ML-r2SCAN meta-GGA predicts that La2GdMgZr2O2 (space group I4/m) has a hydrostatic bulk modulus of 76 GPa.